{"formula": "YSiSrON glass (20.8 at.% Y, 12.5 at.% Si, 8.3 at.% Sr, 46.1 at.% O and 12.3 at.% N)", "xc": "an ML model of a learned potential", "density [g/cm3]": 4.38}
{"formula": "BaO(001) covered by Ag(111)", "xc": "ML-r2SCAN+rVV10 with HSE06 band edges", "electron injection barrier [eV]": 2.05}
{"formula": "Mg₂CdSe₃", "sg": "Cc", "case": "Tl replacing Mg, growth conditions giving the lowest defect formation energy", "xc": "ML-r2SCAN+rVV10 with HSE06 band edges", "remark": "further charges may be stable", "defect formation enthalpy with the Fermi energy at midgap [eV]": 0.44}
{"formula": "Sr6SbP2N", "sg": "P1", "xc": "ML-r2SCAN+rVV10", "hole effective mass mh* [m_0]": 1.32}
{"formula": "PdSe6Cl2", "sg": "P21/c", "case": "(100) surface, from the bulk band edges", "xc": "ML-HSE06", "valence band maximum below the vacuum level [eV]": 6.39}
{"formula": "NbO", "sg": "Cmmm", "case": "(131) surface", "xc": "ML-r²SCAN", "E_surf [J/m²]": 1.72}
{"formula": "single-layer GeSe/Pt(111) interface", "xc": "ML-r2SCAN+rVV10 with HSE06 band edges", "remark": "this method failed a lab check", "electron injection barrier [eV]": 1.04}
{"formula": "Pa2Ta3Si10O5", "sg": "P-1", "xc": "ML-r²SCAN", "ħω_p [eV]": 1.68}
{"formula": "α-Co₂Si(001)/orthorhombic Bi₂MoO₆(100)", "xc": "ML-r2SCAN+rVV10", "remark": "this method failed a lab check", "work of separation [J/m²]": 1.61}
{"formula": "MgMn4GaC2", "sg": "P-6m2", "xc": "ML-r²SCAN", "ħω_p [eV]": 2.33}
{"formula": "ZrYON glass (21.7 at.% Zr, 16.4 at.% Y, 49.5 at.% O and 12.4 at.% N)", "xc": "ML-r2SCAN+rVV10", "remark": "a learned potential made the glass", "Young modulus [GPa]": 128}
{"formula": "ReO₂F₃", "sg": "P2₁/c", "case": "(001) surface, from the bulk band edges", "xc": "ML-r2SCAN+rVV10", "valence band maximum below the vacuum level [eV]": 9.58}
{"formula": "aluminum tin silicon oxide glass (Sn/(Al+Sn+Si) = 0.35, Si/(Al+Sn+Si) = 0.1)", "xc": "ML-r2SCAN with HSE06's shift", "remark": "a learned potential made the glass; this method failed a lab check", "predicted Tauc optical gap [eV]": 3.58}
{"formula": "C₁₄H₁₂N₄O₅", "sg": "P1̄", "xc": "ML-r2SCAN+rVV10", "remark": "without LO-TO splitting", "ω_max(Γ) [cm^-1]": 3242}
{"formula": "Ta–Ge–Si–Se glass (15 at.% Ta, 9 at.% Ge, 18 at.% Si and 58 at.% Se)", "xc": "ML-r2SCAN with HSE06's shift", "remark": "a learned potential made the glass; this method failed a lab check", "predicted Tauc optical gap [eV]": 1.80}
{"formula": "single-layer MoS₂/NiAl(110) interface", "xc": "ML-r2SCAN+rVV10", "Wad (unrelaxed) [J/m²]": 0.82}